Estimated by a model fitted to DFT

Calculations on Pm-3n V3Sn(110) on P63/mmc Os(0001) with surrogate r2SCAN+rVV10 yield an ideal work of separation (W<sub>sep</sub>) of 5.91 J m⁻².

With surrogate r2SCAN+rVV10, we obtain for Pt(111) with a ZrNi<sub>3</sub>(10-10) overlayer an ideal work of separation (W<sub>sep</sub>) of 4.65 J m⁻².

Calculations on Cu<sub>2</sub>CdGeTe<sub>4</sub>(001) with an YGe<sub>3</sub>(010) overlayer with surrogate r2SCAN+rVV10 (remark: this method failed a lab check: work of separation) yield an ideal work of separation (W<sub>sep</sub>) of 1.86 J m⁻².

Calculations on P63/mcm Sc5Si3(0001) on Cmc21 Rb2Se3(110) with surrogate r2SCAN+rVV10 (remark: this method failed a lab check: work of separation) yield an ideal work of separation (W<sub>sep</sub>) of 2.89 J m⁻².

With surrogate r2SCAN+rVV10, we obtain for Be(0001) deposited on Sc-ended ScB<sub>2</sub>(11−21) (remark: this method has passed no lab check, and failed one on pairs that react) a separation work of 1.9 J m⁻².

With surrogate r2SCAN+rVV10, we obtain for TaSb<sub>2</sub>(20-1) with a Bi<sub>2</sub>Ir<sub>2</sub>O<sub>7</sub>(100) overlayer an ideal work of separation (W<sub>sep</sub>) of 1.39 J m⁻².

Calculations on GaAs(110) with a ZnWO<sub>4</sub>(110) overlayer with surrogate r2SCAN+rVV10 yield an ideal work of separation (W<sub>sep</sub>) of 0.68 J m⁻².

Calculations on LaBi(100) with a Mg(10-10) overlayer with surrogate r2SCAN+rVV10 yield an ideal work of separation (W<sub>sep</sub>) of 0.95 J m⁻².

Calculations on cubic TaN(100) with a TaNi<sub>2</sub>(110) overlayer with surrogate r2SCAN+rVV10 yield an ideal work of separation (W<sub>sep</sub>) of 3.09 J m⁻².

Calculations on K(100) with a TiGa<sub>3</sub>(112) overlayer with surrogate r2SCAN+rVV10 yield an ideal work of separation (W<sub>sep</sub>) of 0.86 J m⁻².

Calculations on P63/mmc BaNiO3(11-20) on P2/c ScNbO4(010) with surrogate r2SCAN+rVV10 yield an ideal work of separation (W<sub>sep</sub>) of 1.35 J m⁻².

Calculations on AlF<sub>3</sub>(10-14) with a ZrRh<sub>3</sub>(110) overlayer with surrogate r2SCAN+rVV10 (remark: this method failed a lab check: work of separation) yield an ideal work of separation (W<sub>sep</sub>) of 1.02 J m⁻².

With surrogate r2SCAN+rVV10, we obtain for B<sub>6</sub>P(10-11) with a CsAu(110) overlayer an ideal work of separation (W<sub>sep</sub>) of 1.21 J m⁻².

Calculations on MgAg(111) with a Ta<sub>2</sub>Ni(101) overlayer with surrogate r2SCAN+rVV10 yield an ideal work of separation (W<sub>sep</sub>) of 3.32 J m⁻².

With surrogate r2SCAN+rVV10, we obtain for CuInTe<sub>2</sub>(110) with a Re(0001) overlayer (remark: this method failed a lab check: work of separation) an ideal work of separation (W<sub>sep</sub>) of 2.06 J m⁻².

With surrogate r2SCAN+rVV10, we obtain for HoMg(110) with a V(110) overlayer an ideal work of separation (W<sub>sep</sub>) of 2.94 J m⁻².